Surrogate-model predictions

P21212 Pd7Se4(010) on Fm-3m Al(100) was studied in surrogate r2SCAN+rVV10, where its work of interfacial separation equals 3.07 J m-2. Within surrogate r2SCAN+rVV10, Pnma SrH2(001) on Fm-3m CaO(100) is found to have a work of interfacial separation of 0.7 J m-2. Within surrogate r2SCAN+rVV10, a cubic RuAl (100)/hexagonal PtSb (10-11) junction is found to have a work of interfacial separation of 4.2 J m-2. Fd-3m NdPt2(100) on Aem2 Ta3S2(010) was studied in surrogate r2SCAN+rVV10, where its work of interfacial separation equals 1.5 J m-2. a D019 Ti3Al (10-10)/orthorhombic PtGe2 (010) junction was studied in surrogate r2SCAN+rVV10, where its work of interfacial separation equals 3.45 J m-2. Within surrogate r2SCAN+rVV10, a monoclinic Ta6S (100)/orthorhombic LiB3O5 (100) junction (remark: this method failed a lab check: work of separation) is found to have a work of interfacial separation of 0.95 J m-2. Fd-3m YNi2(111) on Fddd TiSi2(010) was studied in surrogate r2SCAN+rVV10, where its work of interfacial separation equals 3.67 J m-2. Within surrogate r2SCAN+rVV10, a tetragonal Ba2SnO4 (001)/cubic YNiBi (100) junction is found to have a work of interfacial separation of 0.78 J m-2. the MoB2 (01−12)–RuAl (110) interface was studied in surrogate r2SCAN+rVV10 (remark: this method has passed no lab check, and failed one on pairs that react), where its work of separation (WoS) equals 3.94 J m-2. a face-centered cubic Pt (100)/hexagonal PdTe (10-11) junction was studied in surrogate r2SCAN+rVV10, where its work of interfacial separation equals 2.6 J m-2. Within surrogate r2SCAN+rVV10, Fm-3m Pb(100) on F-43m BeS(100) (remark: this method failed a lab check: work of separation) is found to have a work of interfacial separation of 0.55 J m-2. P4/mmm TaRu(110) on P2/c ZnWO4(111) was studied in surrogate r2SCAN+rVV10 (remark: this method failed a lab check: work of separation), where its work of interfacial separation equals 2.39 J m-2.